| Compound | Symmetry | Theory | Remark | Bandgap difference (lowest direct − fundamental, DD-r2SCANH) [eV] |
|---|---|---|---|---|
| ThSiO4 (thorium(IV) silicate) | #157 | ML-DD-r²SCANH with spin-orbit coupling | - | 0.049 |
| NbAsO5 (niobyl arsenate) | #40 | ML-DD-r²SCANH with spin-orbit coupling | - | 0.031 |
| Rb2Na3Ta5N10 | C2/c | ML-DD-r²SCANH with spin-orbit coupling | - | 0.058 |
| SbAs | F-43m | ML-DD-r²SCANH with spin-orbit coupling | - | 0.315 |
| MgAuScS3 | #150 | ML-DD-r²SCANH with spin-orbit coupling | - | 0.182 |
| TiNi4GeO8 | #216 | ML-DD-r²SCANH with spin-orbit coupling | - | 0.015 |
| WAlBiS6 | #143 | ML-DD-r²SCANH with spin-orbit coupling | - | 0.189 |
| KYbW2O8 | C2/c | ML-DD-r²SCANH with spin-orbit coupling | - | 0.021 |
| VBa2O4Br | #57 | ML-DD-r²SCANH with spin-orbit coupling | - | 0.013 |
| Cd24Mg7BaS32 | #121 | ML-DD-r²SCANH with spin-orbit coupling | - | 0.001 |
| NaSbO3 | P4/mbm | ML-DD-r²SCANH with spin-orbit coupling | - | 0.073 |
| Te3SO8 | P-1 | ML-DD-r²SCANH with spin-orbit coupling | - | 0.071 |
| NdPr7Na7KS16 | #141 | ML-DD-r²SCANH with spin-orbit coupling | 4f levels left out | 0.006 |
| In2AgLiTe4 | #121 | ML-DD-r²SCANH with spin-orbit coupling | - | 0.001 |
| Sn3Ge3N8 | #166 | ML-DD-r²SCANH with spin-orbit coupling | - | 0.008 |
| Na2Te2O7 | #74 | ML-DD-r²SCANH with spin-orbit coupling | - | 0.045 |
| SnSr2Se3F2 | #62 | ML-DD-r²SCANH with spin-orbit coupling | - | 0.002 |
| Na2Ge2Sb4Te2Se7 | #14 | ML-DD-r²SCANH with spin-orbit coupling | - | 0.035 |
| La2C3N6 | #167 | ML-DD-r²SCANH with spin-orbit coupling | - | 0.049 |
| Al3Y3CaSr2O12 | #2 | ML-DD-r²SCANH with spin-orbit coupling | - | 0.018 |
| MoMg3N4 | #2 | ML-DD-r²SCANH with spin-orbit coupling | - | 0.080 |
| InScB2O6 | #155 | ML-DD-r²SCANH with spin-orbit coupling | - | 0.317 |
| Al2FeAg2S5 | #8 | ML-DD-r²SCANH with spin-orbit coupling | - | 0.081 |
| AlThHfNaO6 | #2 | ML-DD-r²SCANH with spin-orbit coupling | - | 0.028 |